# A fitted model's guesses for possibly hypothetical materials (not simulated directly)

Calculations on Fe(110) on CaO(110) (rock salt structure) with ML-r2SCAN+rVV10 with HSE06 band edges yield an electron barrier of 1.79 eV. Calculations on BaRbPSe$_{4}$(100) in Pnma (from the bulk band edges) with ML-r2SCAN+rVV10 yield an ionization potential of 4.54 eV. Calculations on BaC2S5 in Pccn with ML-r2SCAN and r2SCAN+rVV10 yield a static permittivity of 7.0. With ML-DFT (r2SCAN), we obtain for the (100) surface of ZrWN2 in P4/mmm a surface energy of 1.29 J/m². Calculations on a-Hf$_{0.8}$P$_{0.2}$O$_{2.1}$ on 4H-SiC with ML-r2SCAN with hybrid band edges (remark: a learned potential made the glass; this method failed a lab check) yield an electron barrier of 1.48 eV. With ML-DFT (r2SCAN), we obtain for AlZnAgO$_{3}$ in P2$_{1}$ an estimated band gap of 1.17 eV. Calculations on GaAuCo$_{2}$ in P4/nmm with ML-DFT (r2SCAN) yield a shear modulus of 38.3 GPa. Calculations on the Cu(111)/La$_{2}$SiO$_{5}$($\bar{1}$01) interface with ML-r2SCAN+rVV10 with HSE06 band edges yield an electron barrier of 2.84 eV. Calculations on Sc3Mn11Al10Fe5 in I4 with ML-DFT (r2SCAN) yield a plasma frequency of 1.49 eV. With ML-HSE06 + spin-orbit coupling, we obtain for the Ga$_{0.6875}$In$_{0.3125}$As/GaSb$_{0.375}$P$_{0.625}$ interface, coherently strained to (001)-oriented GaAs (remark: this method failed a lab check) an electron barrier from the first layer into the second of 0.65 eV. Calculations on NiCrAs$_{2}$ in Pmn2$_{1}$ with ML-DFT (r2SCAN) yield a shear modulus of 65 GPa. With ML-hybrid DFT (HSE06), we obtain for BiLaO$_{2}$S in P2$_{1}$/m an estimated band gap of 3.34 eV. With ML-DFT (r2SCAN), we obtain for Rh$_{5}$Sr$_{2}$B$_{4}$(111) in Fmmm a work function of 2.97 eV. Calculations on Sb on Ga's site in InGaSb2 in P-4m2 (in the growth that favours it most) with ML-r2SCAN+rVV10 with HSE06 band edges (remark: further charges may be stable) yield a formation energy with Fermi level in mid gap of 1.16 eV. With ML-r2SCAN+rVV10, we obtain for Ag$_{2}$GdLiBr$_{6}$ in C2 an estimated band gap of 2.38 eV. With ML-r2SCAN+rVV10, we obtain for Ba$_{6}$N$_{3}$HCl$_{2}$ in P$\bar{3}$m1 a mean electron mass of 0.74 electron masses. Calculations on HgNiK$_{4}$Cl$_{12}$ in P6$_{3}$/m with ML-r2SCAN+U+rVV10 yield an energy of formation of -1.31 eV per atom. With ML-DFT (r2SCAN), we obtain for amorphous SiO2/HfO2 with an oxide layer of 50% Nd and 50% Zr (remark: a learned potential made the glass; this method failed a lab check; the HfO2 is largely crystalline) a threshold shift of -0.350 V. Calculations on Si0.28125Ge0.71875/Si0.4375Ge0.5625 on Si0.375Ge0.625(001) with ML-HSE06 + spin-orbit coupling (remark: this method failed a lab check) yield an electron barrier from the first layer into the second of -0.14 eV. With ML-r2SCAN+rVV10 with HSE06 band edges, we obtain for the Ga(010)/MgTiO$_{3}$(0001) interface an electron barrier of 2.19 eV. With ML-r2SCAN+rVV10 with HSE06 band edges, we obtain for AgGaS$_{2}$(101) grown on LuNbO$_{4}$(010) a valence offset (film less substrate) of 2.85 eV. Calculations on ZnZr$_{4}$C$_{2}$Sb in P$\bar{6}$m2 with ML-DFT (r2SCAN) yield an estimated band gap of 0.00 eV. With ML-DFT (r2SCAN), we obtain for a stack with a mixed oxide of lanthanum (75%) and calcium (25%) between amorphous SiO$_{2}$ and amorphous HfO$_{2}$ (remark: a learned potential made the glass; this method failed a lab check; the HfO2 is largely crystalline) a threshold shift of -0.736 V. With ML-hybrid DFT (HSE06), we obtain for amorphous Si41Ta33Al26 oxide (remark: a learned potential made the glass) an estimated gap with tail states of 4.92 eV.